Estimates for ideal, clean interfaces

Calculations on rhombohedral CuAlO₂ (011̄2) deposited on InSe (0001) [P6₃/mmc] with ML-r²SCAN+rVV10 yield a work of separation W_sep of 0.33 J/m^2.

Calculations on Al(001) on YSi(010) (CrB structure) with ML-r²SCAN+rVV10 (remark: this method has passed no lab check, and failed one on pairs that react) yield a work of separation W_sep of 1.81 J/m^2.

With ML-r²SCAN+rVV10, we obtain for P-3m1 Ta2C(01-11) on P-3m1 PtSe2(0001) a work of separation W_sep of 1.63 J/m^2.

Calculations on C15 ZrW₂ (110) deposited on α-Po (100) with ML-r²SCAN+rVV10 yield a work of separation W_sep of 2.85 J/m^2.